Surrogate-model predictions

According to ML-estimated r²SCAN+rVV10, I4/mmm Gd2BiO2(101) on P6/mmm YGa2(0001) has a work of separation (WoS) of 2.2 J m-2.